Machine-learning estimates, not calculations

Compound; Method; Remark; Work per unit area to separate the interface into two free surfaces [J m⁻²]
P4/nmm HfSiS(001) on I4/mcm Mo5Si3(110); ML-estimated r²SCAN+rVV10; -; 1.53
Pm-3m Ti3AlC(100) on P4/nmm BaHCl(001); ML-estimated r²SCAN+rVV10; this method failed a lab check: work of separation; 0.95
tetragonal CoSn2 (100)/cubic ZnS (110); ML-estimated r²SCAN+rVV10; this method failed a lab check: work of separation; 0.51
orthorhombic Ni3B (010)/tetragonal CuInS2 (101); ML-estimated r²SCAN+rVV10; this method failed a lab check: work of separation; 2.73
cubic LaPb3 (100)/monoclinic ZnAs2 (100); ML-estimated r²SCAN+rVV10; this method failed a lab check: work of separation; 0.92
Pmmn Cu3Al(021) on I4/mmm Ba2PbO4(001); ML-estimated r²SCAN+rVV10; this method failed a lab check: work of separation; 1.72
MAX-phase Ti2GaN (0001)/orthorhombic YGe3 (021); ML-estimated r²SCAN+rVV10; -; 3.66
antifluorite Ir2P (100)/tetragonal ZrS (001); ML-estimated r²SCAN+rVV10; -; 2.76
cubic CoAl (110)/tetragonal Ga2AsP (001) [zincblende (100)]; ML-estimated r²SCAN+rVV10; this method failed a lab check: work of separation; 1.92
hexagonal MgB2 (10-11)/orthorhombic CsS (010); ML-estimated r²SCAN+rVV10; this method failed a lab check: work of separation; 0.89
Fm-3m Cu(110) on P63/mmc Sc2O2S(0001); ML-estimated r²SCAN+rVV10; this method failed a lab check: work of separation; 0.93
cubic TaN (100)/cubic Pd16S7 (110); ML-estimated r²SCAN+rVV10; -; 2.53